Task: estimate the ML-HSE06 with spin–orbit coupling result for the interface of aluminum antimonide with In0.25Ga0.75As0.25Sb0.75 (substrate: GaAs(001)) (remark: this method failed a lab check).
Answer: hole barrier from the first layer into the second -0.3 eV

Q: What does ML-HSE06 with spin–orbit coupling give for the interface of MgCdSe (31.25% Mg) with In0.75Ga0.25As0.5625P0.4375 (substrate: InP(001)) (remark: this method failed a lab check)?
A: The hole barrier from the first layer into the second is -0.8 eV.